Rough figures, taken from calculations and perturbed at random

{"formula": "Si2N2O", "sg": "Cmc21", "case": "empty O lattice site adjacent to a vacancy on the O sublattice", "xc": "approximate HSE06", "remark": "v_O–v_O(+4) may not be converged", "+4/+2 level relative to the VBM [eV]": 0.65}
{"formula": "ZnTe", "sg": "F-43m", "case": "Cl substituting for Te as a nearest neighbour of interstitial H", "xc": "approximate HSE06", "remark": "the host may rearrange around Cl_Te–H_i(-2); at or just beyond a band edge in HSE06", "thermodynamic charge transition level (0/-2) from the valence band [eV]": 2.12}
{"formula": "bixbyite Sc2O3", "case": "Al_Sc substitution", "xc": "approximate HSE06", "transition level above valence band (+1/0) [eV]": 0.91}
{"formula": "zinc-blende GaAs", "case": "silicon substituting for gallium paired with a vacancy on the arsenic site", "xc": "approximate HSE06", "remark": "Si_Ga–v_As can rearrange into a lower defect", "+2/0 level, VBM-referenced [eV]": 0.99}
{"formula": "monoclinic ZrO2", "sg": "P21/c", "case": "La_Zr-Sr_Zr pair", "xc": "approximate HSE06", "remark": "the host may rearrange around La_Zr–Sr_Zr(-1)", "-1/-3 thermodynamic level (from VBM) [eV]": 1.81}
{"formula": "ferroelectric orthorhombic HfO2", "case": "La_Hf-Ta_Hf pair", "xc": "approximate HSE06", "remark": "the host may rearrange around La_Hf–Ta_Hf(+2)", "+2/+1 ionization level above the VBM [eV]": 0.73}
{"formula": "wurtzite BeO", "case": "one Li atom in place of a host Be atom next to Li on the Be sublattice", "xc": "approximate HSE06", "-1/-2 thermodynamic level (from VBM) [eV]": 2.4}
{"formula": "rutile SnO2", "case": "Zn on Sn's site", "xc": "approximate HSE06", "0/-1 charge-state transition energy above the VBM [eV]": 1.42}
{"formula": "HfZrO4", "sg": "Pc", "case": "nearest-neighbour configuration of a single Y atom replacing Hf and the Ta-on-Hf substitution, an ordered alloy", "xc": "approximate HSE06", "transition level above valence band (0/-1) [eV]": 4.85}
{"formula": "α-quartz SiO2", "case": "S at a site normally held by O and the K interstitial on neighbouring sites", "xc": "approximate HSE06", "remark": "S_O–K_i(+1) is lower with its parts further apart; the host may rearrange around S_O–K_i(-1)", "location of ε(+1/-1) above the valence band edge [eV]": 6.47}
{"formula": "litharge-type SnO", "case": "nearest-neighbour pair of a vacancy on the Sn sublattice and substitutional K on the Sn site", "xc": "approximate HSE06", "remark": "the host may rearrange around K_Sn–v_Sn(-1); at or just beyond a band edge in HSE06", "position of the -1/-3 level above the VBM [eV]": -0.03}
{"formula": "C", "sg": "Fd-3m", "case": "O on C's site", "xc": "approximate HSE06", "E(+1/0) − E_VBM [eV]": 1.94}